Compound; Symmetry; Method; Shear modulus of elasticity [GPa]
Tm₂TeO₆; P4₂/mnm; ML-r²SCAN; 83
LiBePS₄; I4̄; ML-r²SCAN; 20.8